Machine-learning estimates, not calculations

P63/mmc Mg(0001) on R-3m Ca2PI(0001) / ML-r2SCAN+rVV10 (remark: this method failed a lab check: work of separation) / separation work: 0.16 J/m²
Fm-3m Pd(110) on P-3m1 CaCd2As2(0001) / ML-r2SCAN+rVV10 (remark: this method failed a lab check: work of separation) / separation work: 2.55 J/m²